Approximate values from a learned model:

Within ML-r²SCAN with spin–orbit coupling, yttrium oxyfluoride (R$\bar{3}$m) is found to have a bandgap (r2SCAN, SOC included) of 5.5 eV.